{"compound": "La(111)/Y2SiO5(001) interface", "method": "ML-r2SCAN+rVV10", "remark": "this method failed a lab check", "W_sep [J/m^2]": 1.37}
{"compound": "K(110)/PdSi(011) interface", "method": "ML-r2SCAN+rVV10", "remark": "this method failed a lab check", "W_sep [J/m^2]": 1.33}
{"compound": "Ir(001)/TaC(110) interface", "method": "ML-r2SCAN+rVV10", "remark": "this method failed a lab check", "W_sep [J/m^2]": 5.47}
{"compound": "In(101)/TiAl-terminated Ti3AlN(001) interface", "method": "ML-r2SCAN+rVV10", "remark": "this method failed a lab check", "W_sep [J/m^2]": 2.01}
{"compound": "Ru(0001)/β-gallia-type Ga2O3(010) interface", "method": "ML-r2SCAN+rVV10", "remark": "this method failed a lab check", "W_sep [J/m^2]": 2.42}
{"compound": "Cr(110)/Ni2B(101) interface", "method": "ML-r2SCAN+rVV10", "remark": "this method failed a lab check", "W_sep [J/m^2]": 4.54}
{"compound": "Cu3Au(111)/TaSi2(10−11) interface", "method": "ML-r2SCAN+rVV10", "remark": "this method failed a lab check", "W_sep [J/m^2]": 2.98}
{"compound": "Pt3Sn(111)/Pt2Si(112) interface", "method": "ML-r2SCAN+rVV10", "remark": "this method failed a lab check", "W_sep [J/m^2]": 2.99}
{"compound": "Cu(001)/RhSi(110) interface", "method": "ML-r2SCAN+rVV10", "remark": "this method failed a lab check", "W_sep [J/m^2]": 3.00}
{"compound": "La(001)/HfC(001) interface", "method": "ML-r2SCAN+rVV10", "remark": "this method failed a lab check", "W_sep [J/m^2]": 2.05}
{"compound": "CuAu(101) on MgF2(100) (rutile structure)", "method": "ML-r2SCAN+rVV10", "remark": "this method failed a lab check", "W_sep [J/m^2]": 0.34}
{"compound": "Zn(0001)/brookite-type TiO2(110) interface", "method": "ML-r2SCAN+rVV10", "remark": "this method failed a lab check", "W_sep [J/m^2]": 0.60}
{"compound": "CuZn(110)/Mo2C(111) interface", "method": "ML-r2SCAN+rVV10", "remark": "this method failed a lab check", "W_sep [J/m^2]": 2.93}
{"compound": "Ni(111) on In2O3(0001) (corundum structure)", "method": "ML-r2SCAN+rVV10", "remark": "this method failed a lab check", "W_sep [J/m^2]": 1.47}
{"compound": "Co(0001) on B-ended ScB2(11−21) (aluminium diboride structure)", "method": "ML-r2SCAN+rVV10", "remark": "this method failed a lab check", "W_sep [J/m^2]": 4.46}
{"compound": "Al(001)/Ti5Si3(10−10) interface", "method": "ML-r2SCAN+rVV10", "remark": "this method failed a lab check", "W_sep [J/m^2]": 2.83}